# Values estimated by a neural network for known or invented materials

When Y4B2Cd (I4/mmm) is calculated with ML-DFT-r2SCAN, the ρλ is 28.4 ×10⁻¹⁶ Ω m².